These calculated values have been blurred a little, so none is exact

polar orthorhombic hafnium(IV) oxide (Pca21, #29), complex formed by an oxygen vacancy and titanium at the hafnium position by approximate HSE06 → transition level above valence band (+1/-1) 4.27 eV